Surrogate-model predictions

Compound  Method  Remark  Work of separation [J/m²]
Ta (110)/C54-type TiSi₂ (001)  ML-predicted r2SCAN+rVV10  this method has passed no lab check, and failed one on pairs that react  4.71
Fd-3m LaPt2(100) on Fm-3m LaS(100)  ML-predicted r2SCAN+rVV10  -  1.66